Machine-learning estimates, not calculations

| compound | method | remark | result |
|---|---|---|---|
| R-3c Ni3C(10-14) on Pa-3 RuTe2(100) | ML-r2SCAN+rVV10 | this method failed a lab check: work of separation | interface separation energy 2.34 J/m² |
| BaMoO3(100) on an InSe(0001) (P6_3/mmc) substrate | ML-r2SCAN+rVV10 | this method failed a lab check: work of separation | interface separation energy 0.76 J/m² |
| Fm-3m ScSb(100) on Pnma PdSi(101) | ML-r2SCAN+rVV10 | - | interface separation energy 1.69 J/m² |
| Gd2BiO2(001) on a Sr2ZnN2(110) substrate | ML-r2SCAN+rVV10 | this method failed a lab check: work of separation | interface separation energy 1.81 J/m² |
| K2PtCl4(100) on a La2O2Se(0001) substrate | ML-r2SCAN+rVV10 | - | interface separation energy 0.34 J/m² |
| P21/c Co2Al9(001) on F-43m GaP(100) | ML-r2SCAN+rVV10 | this method failed a lab check: work of separation | interface separation energy 2.05 J/m² |
| Ta2O5(100) (B-type pentoxide structure) covered by Cu(001) | ML-r2SCAN+rVV10 | this method failed a lab check: a work of adhesion's change between two substrates | work of interfacial separation per unit area 1 J/m² |
| K(111) on a Pt2Si3(0001) substrate | ML-r2SCAN+rVV10 | - | interface separation energy 1.14 J/m² |
| AuSn4(110) on a LuNbO4(110) substrate | ML-r2SCAN+rVV10 | this method failed a lab check: work of separation | interface separation energy 0.7 J/m² |
| P-3m1 Ta2C(0001) on P-62m Pd2Si(0001) | ML-r2SCAN+rVV10 | - | interface separation energy 4.62 J/m² |
| TaC(100) on a NaCl(110) substrate | ML-r2SCAN+rVV10 | this method failed a lab check: work of separation | interface separation energy 0.48 J/m² |
| Pt3Si(10-1) on a Mg2GeO4(110) substrate | ML-r2SCAN+rVV10 | this method failed a lab check: work of separation | interface separation energy 2.03 J/m² |
| C2/m TaTe2(20-1) on P4/mmm NbIr(101) | ML-r2SCAN+rVV10 | - | interface separation energy 1.51 J/m² |
| TaTe2(20-1) on a LiC(011) substrate | ML-r2SCAN+rVV10 | this method failed a lab check: work of separation | interface separation energy 0.35 J/m² |
| Ni3B(001) on a RbLaS2(10-11) substrate | ML-r2SCAN+rVV10 | this method failed a lab check: work of separation | interface separation energy 1.37 J/m² |
| RbHgF3(110) on an AgInTe2(110) substrate | ML-r2SCAN+rVV10 | - | interface separation energy 1.08 J/m² |